Estimates, from a fitted model

For each compound: ML-estimated formation enthalpy [eV/atom]; ML-estimated bulk modulus K [gigapascals]
TiCr2Ge: -0.37 146
magnesium gallium tin oxide Mg7Ga6Sn2O20: -2.6 170
potassium europium iridium bromide K5EuIr2Br15: -1.3 14.7
Ag7SbSe6: -0.17 43.0
I2S2Te (#26): -0.04 13.6
BeBr2CdI2: -0.9 15.2
GaAs0.8Si0.2: -0.35 78
BaLaBr5: -2.4 26.9
niobium sulfide Nb2S5: -1.0 46.4
Ti3.4Ni0.6Rh intermetallic: -0.47 156
K2B4S3O16: -2.1 27.9
lead(IV) sulfide: -0.36 56
iron dihydride (#14): -0.01 111
Cl2MnO6: -0.40 15.0
Hg(HO)2: -0.75 28.6
PtBr4 (P2/c): -0.36 15.9
potassium aluminum fluoride KAl3F10: -3.8 66
sodium cobalt bromide Na2Co3Br11: -0.9 14.2
Ba2LuS6Sb (#225): -1.7 54
ErSi1.4195Ge0.2505: -0.69 91
Cs3TmAs3SeF13: -2.7 15.7
cesium thallium tin fluoride Cs5TlSn2F12: -2.7 24.0
Fe5Ir3 intermetallic: -0.10 206
rubidium magnesium iodide: -1.5 14.6
CeGeO4 (I41/amd): -2.8 165
Cs3O4Sb: -1.8 28.9
calcium tantalum oxide Ca3Ta2O8: -3.3 114
germanium dichloride: -0.9 19.2
potassium rubidium antimonide K0.92Rb0.08Sb: -0.44 15.3
gold triiodide (#14): -0.06 12.8
Mg2Cd2Bi6Se13: -0.53 46.5
sodium samarium telluride NaSmTe2: -1.5 29.9